ScNi3 [No. 221]
functional: ML-r²SCAN
ρ(300 K): 11 uOhm cm

MgCdSe2 [No. 115], Li_Cd center, at the chemical potential limit most favorable to the defect
functional: ML-r²SCAN+rVV10 with HSE06 band edges
remark: further charges may be stable
defect formation energy E^f for a mid-gap Fermi level: 0.4 eV

Sc3TlO [No. 74]
functional: ML-r²SCAN
predicted electronic band gap: 0.0 eV

Na3PaS2O2(1 5 1) [No. 65]
functional: ML-r²SCAN
meta-GGA (r2SCAN) adsorption energy for *H: 0.4 eV